Estimated by a model fitted to DFT

Crystal, Method, Remark, Work of separation [J/m²]
lead (110)/indium phosphide (100) interface, estimated r²SCAN+rVV10, this method failed a lab check: work of separation, 0.96
silver bromide (100)/rhombohedral barium titanate (11-20) interface, estimated r²SCAN+rVV10, -, 0.66
lead chlorofluoride (001)/zinc antimonate (100) interface, estimated r²SCAN+rVV10, -, 0.38
hafnium digermanide (010)/tantalum carbide (100) interface, estimated r²SCAN+rVV10, -, 2.11
Zr5Al3C (10-10)/cesium fluoride (100) interface, estimated r²SCAN+rVV10, this method failed a lab check: work of separation, 0.66
niobium disilicide (0001)/ScPd3 (100) interface, estimated r²SCAN+rVV10, -, 3.83
palladium (001) coating on Ta-ended tantalum diboride (0001), estimated r²SCAN+rVV10, "this method has passed no lab check, and failed one on pairs that react", 5.82
dicobalt boride (211)/cubic strontium zirconate (100) interface, estimated r²SCAN+rVV10, this method failed a lab check: work of separation, 1.3
Cmcm NiB(010) on P6/mmm BaAg5(10-10), estimated r²SCAN+rVV10, -, 1.87
gadolinium antimonide (100)/LaPd3 (111) interface, estimated r²SCAN+rVV10, -, 1.96
TaMoN (001)/niobium phosphide (001) interface, estimated r²SCAN+rVV10, -, 2.71
ScPt3 (110)/platinum (110) interface, estimated r²SCAN+rVV10, -, 5.23
Fm-3m Ag(110) on P4/nmm BiOBr(001), estimated r²SCAN+rVV10, this method failed a lab check: work of separation, 0.52
YGa2 (11-20)/Mo5Ge3 (100) interface, estimated r²SCAN+rVV10, -, 2.18
silver cobalt oxide (0001)/aluminum phosphate (0001) interface, estimated r²SCAN+rVV10, -, 1.33
ditungsten boride (101)/antimony (01-15) interface, estimated r²SCAN+rVV10, -, 2.57